Properties predicted by machine learning for known or invented materials (not simulated directly).

[ML-DFT-r2SCAN] ordered Sr0.75Ca0.25Al (space group P-62m): electrical resistivity at 300 K = 62 μΩ-cm
[ML-DFT-r2SCAN] ScAlZn (space group Cmcm): electrical resistivity at 300 K = 24 μΩ-cm